Surrogate-model predictions:

Crystal & Symmetry & Case & Theory & Remark & Transition level below conduction band (0/-1) [eV] \\
\hline
Bi2 Hf2 Pd1 Ru1 & I-42d, no. 122 & Pb on the Bi site & ML-hybrid DFT (HSE06) & further charges may be stable & 0.5 \\